Properties predicted by machine learning for real and hypothetical materials (not first-principles results):

Sr2SiO4 (strontium orthosilicate) (space group Pnma) by ML-HSE06, on the structure from r2SCAN0 → high-frequency dielectric constant (HSE06) 2.8
InGaAs (In content 12.5%)/GaAsP (P content 31.25%) interface, strained to GaP (001) by ML-HSE06 + SOC (remark: this method failed a lab check) → valence band offset ΔE_v (positive if lower in GaAs0.6875P0.3125) 0.3 eV
YAs2N3 (space group P21/m), interstitial H by ML-HSE06 hybrid DFT (remark: further charges may be stable) → (+/0) level relative to the valence band maximum 0.9 eV
BaZrO3/KNbO3 on KNbO3(001) by an ML model of a dielectric-dependent hybrid + SOC (remark: this method failed a lab check) → conduction band offset ΔE_c (positive if lower in BaZrO3) -2.1 eV
In0.39Zn0.3Ga0.17Ge0.14O1.42 glass by ML-r2SCAN meta-GGA (remark: a learned potential made the glass) → zero-frequency dielectric constant 13
Mg4Zn9Cd3S16 (space group Cmmm) by ML-r2SCAN meta-GGA → estimated band gap 2.4 eV
BaSrP2O7 (space group Pnma), (100) face by ML-r2SCAN meta-GGA → γ_surf 0.7 J/m^2
LiMnCrF6 (space group P-31c) by ML-r2SCAN+U → electron band mass 17 mₑ
Ca2CuBe2P3 (space group P63/mmc) by ML-r2SCAN meta-GGA → bulk elastic modulus 83 GPa
CaSr gate on HfSiO4 by ML-r2SCAN meta-GGA (remark: a learned potential made the glass; this method failed a lab check) → effective gate work function φ_m,eff 3.6 eV
La14Y2Hf7AlRu8O48 (space group P-1) by ML-r2SCAN and HSE06 → static k value 24
Sb3Ta gate on Al2O3, interfacial oxygen 4.5 nm⁻² by ML-r2SCAN meta-GGA (remark: a learned potential made the glass) → unrelaxed work of adhesion 1.6 J/m^2
BaIn2Ge2As2 (space group R-3m) by ML-r2SCAN meta-GGA → formation energy -0.5 eV/atom
Ba6SrMg2Se6O3 (space group P-3m1) by ML-r2SCAN meta-GGA → bulk elastic modulus 48 GPa
RuZn3 on GaSb(001) by ML-r2SCAN with HSE06 band edges (remark: this method failed a lab check) → electron injection barrier 0.3 eV
Cs2PdBrCl2F (space group P1) by ML-r2SCAN+rVV10 → electron band mass 2.4 mₑ